Formula  Symmetry  Case  Functional  Remark  Result
Ba3Lu(BO3)3  R-3  (11-20) surface, from the bulk band edges  ML-r2SCAN meta-GGA  -  E_vac − E_VBM 3.9 eV
Ta₁₆NiBa₇O₄₈  Cm, No. 8  at 300 K  ML-r2SCAN meta-GGA  -  monoisotopic lattice thermal conductivity 2.2 W m-1 K-1
triiron aluminide/a-SiO₂  -  -  ML-r2SCAN meta-GGA  a learned potential made the glass  W_sep (unrelaxed) 1.1 J/m2
rubidium nickel tribromide  P6₃/mmc, No. 194  -  ML-r2SCAN+U  without LO-TO splitting  highest-frequency Γ mode without LO–TO splitting 225 cm-1
Sn₂ZrO₆  Pbcn, No. 60  -  ML-r2SCAN, quasi-harmonic to first order  -  mean linear thermal expansion coefficient at 300 K from r2SCAN 4 ×10⁻⁶ K⁻¹
sodium chloride (100) (Fm-3m) on a SrAu₂O₄ (110) (I4₁/a) substrate  -  -  ML-r2SCAN+rVV10 with HSE06 band edges  -  valence band offset (film relative to the substrate) -1.5 eV
stack of two GeBi₂Se₄ monolayers  -  -  ML-r2SCAN+rVV10  this method failed a lab check  work of separation 0.30 J/m2
LaCu₂ contact on zinc selenide (001)  -  -  ML-r2SCAN meta-GGA  -  interfacial energy per unit area (γ_int) -1.6 J/m2
Au₅Ca₆Ge  Cmmm, No. 65  -  ML-r2SCAN meta-GGA  -  formation energy per atom -0.8 eV/atom
amorphous Al₀.₄Ti₀.₃₈Bi₀.₁₆Zr₀.₀₆O₁.₇₂  -  -  ML-r2SCAN with HSE06's shift  a learned potential made the glass; this method failed a lab check  predicted Tauc gap energy E_T 4.0 eV
I41/amd Sn(110) on Fm-3m CeO2(111)  -  -  ML-r2SCAN+rVV10  this method failed a lab check  work of separation 0.9 J/m2
ZnMg3O4  Cmmm  -  ML-r2SCAN meta-GGA  -  hole effective mass m_h* 1.7 m_e
InP/CdS0.8125Se0.1875 on InP(001)  -  -  ML-HSE06 + spin-orbit coupling  this method failed a lab check  conduction band offset (second layer relative to the first layer) -0.2 eV
titanium (0001)/lanthanum oxyorthosilicate (100) interface  -  -  ML-r2SCAN+rVV10 with HSE06 band edges  -  n-type SBH 1.5 eV
BaAuF6  C2/m  -  ML-r2SCAN meta-GGA  -  predicted VBM–CBM gap 1.0 eV
Ni(001) on Ta3N5(011) (pseudobrookite structure)  -  -  ML-r2SCAN+rVV10 with HSE06 band edges  -  n-type SBH 0.3 eV
Sr₈Be₈Re₇H₄₈Os  P-1, No. 2  -  ML-r2SCAN meta-GGA  -  hole effective mass m_h* 16 m_e
RbSbSiS₄  P2₁/c, No. 14  (10-2)-oriented surface, from the bulk band edges  ML-HSE06 hybrid DFT  -  E_vac − E_VBM 5.7 eV
amorphous Ga₇₉Si₁₄Te₇  -  -  an ML model of a learned potential  -  dens. 4.7 g/cm^3
strontium peroxide (001) (I4/mmm)/lanthanum bromide (11-20) (P6₃/m) stack  -  -  ML-r2SCAN+rVV10  this method failed a lab check  work of separation 0.2 J/m2
Sn₁₂Th₃Sm  P4/mmm, No. 123  (001)-oriented surface  ML-r2SCAN meta-GGA  -  work function Φ 4.0 eV
amorphous Al53Y47 oxide  -  -  ML-r2SCAN with HSE06's shift  a learned potential made the glass; this method failed a lab check  predicted Tauc gap energy E_T 5.7 eV
C₂H₃Cl₃GaN  Pnma, No. 62  -  ML-r2SCAN+rVV10  -  formation energy per atom -0.6 eV/atom
Th₂HfGeO₈  I-42m, No. 121  O-site Cl  an ML model of the study of a defect (r2SCAN, against HSE06's band edges)  further charges may be stable  defect formation energy E_f (E_F at midgap, most favorable chemical potentials) 2.3 eV